# Neural-network predictions for real and hypothetical materials

| compound | symmetry | theory | incompressibility [GPa] |
|---|---|---|---|
| FePtInO5 | No. 4 | ML-r2SCAN+U | 199 |